Estimated by a model fitted to DFT

ML-estimated r2SCAN+rVV10 predicts that CZTS(100) (I-4) on barium antimonate (10-12) (P-31m) has a work of separation of 1.1 J/m².

ML-estimated r2SCAN+rVV10 gives Fm-3m CsF(100) on R-3m KNdS2(10-11) a work of separation of 0.4 J/m².

ML-estimated r2SCAN+rVV10 gives F-43m CdSe(110) on P-4m2 CdZnTe2(112) [zincblende (110)] a work of separation of 0.9 J/m².

ML-estimated r2SCAN+rVV10 predicts that P-3m1 Nd2O2Se(01-11) on I4mm Pb2ZrTiO6(110) [perovskite (100)] has a work of separation of 1.5 J/m².